Approximate values: calculated results with some random noise added.

Our approximate r2SCAN estimate of the segregation energy at the most favorable site for Ag in Ti at 750 K is -0.53 eV.
The pairing energy for neutral pair from neutral constituents (isolated defects minus complex) for an Y–Zr defect pair (Y_Al–Zr_Al) in alpha-Al2O3 (#167), according to approximate HSE06, is 0.3 eV.
Q: What is the approximate HSE06 pairing energy for neutral pair from neutral constituents (isolated defects minus complex) for B on Ga's site next to Si on Ga's site in wurtzite GaN (P63mc)? A: -0.68 eV.
Evaluating the lowest total energy found for defects 5.36 Å apart minus that of the nearest pair in the -2 charge state for Mg on Al's site next to Mg on Al's site in rhombohedral LaAlO3 (R-3c) with approximate r2SCAN gives 0.17 eV.
This section concerns a F–vacancy defect pair (F_O–V_La) in hexagonal La2O3 (#164) (remark: the host may rearrange around F_O–v_La(+1); the host may rearrange around F_O–v_La(0); F_O–v_La can rearrange into a lower defect), whose (1+/0) donor level below the conduction band in approximate HSE06 is about 4.7 eV.
If approximate HSE06 + SOC is used for Al0.8125Ga0.1875As0.625P0.375/AlxGa1−xAs (x = 0.1875) on a (001) GaAs substrate, the resulting barrier height for holes going from Al0.8125Ga0.1875As0.625P0.375 to Al0.1875Ga0.8125As is -0.61 eV.
The approximate r2SCAN with HSE06 band edges value of the E_F − E_v at the interface for a film of Pd5B2 on 4H-SiC(000-1) (remark: this method failed its lab check) is about 1.70 eV.
[approximate HSE06] The metastable (1+/0) donor level below the conduction band for a Si–Zr defect pair (Si_Y–Zr_Y) in cubic Y2O3 is 1.64 eV.
Modelling migration of the Al interstitial in tetragonal SrTiO3 (#140, q = +3) with approximate HSE06, one finds that the 3D migration barrier is 0.42 eV.
Estimated E_mig within the (0 0 1) plane for migration of the F interstitial in bulk 2H-WS2 (#194, q = -1) (remark: r2SCAN's barrier changed by -0.12 eV from the smaller supercell to the larger, so it may not be converged in the cell's size) (approximate HSE06): 1.10 eV.
